monoclinic Na(GeH₄ON₂)Cl·H₂O (C2), (10-1) facet, from the bulk band edges
functional: ML-hybrid DFT (HSE06)
ionization potential (IP): 7.19 eV

KLu6Nb3Te3O26 (P-1), (100) surface, from the bulk band edges
functional: ML-hybrid DFT (HSE06)
ionization potential (IP): 7.34 eV

tetragonal Fe2 S4 Zn1 (I-42m), (102) facet, from the bulk band edges
functional: ML-DFT (r2SCAN)
ionization potential (IP): 6.54 eV

monoclinic Ba2 Nb1 O6 Tb1 (P2₁), (20-1) facet, from the bulk band edges
functional: ML-DFT (r2SCAN)
remark: 4f levels left out
ionization potential (IP): 4.84 eV